Surrogate-model predictions

Hf₂Ge(101) covered by Nb₄N₅(100) by ML-estimated r²SCAN+rVV10 → work of separation 2.99 J m⁻²